These calculated values have been blurred a little, so none is exact

Formula & Symmetry & Case & Method & Transition level below conduction band (0/-1) [eV] \\
\hline
HfO2 & Pca21 & Sc on Hf's site next to a vacancy of O & approximate DFT-HSE06 & 1.98 \\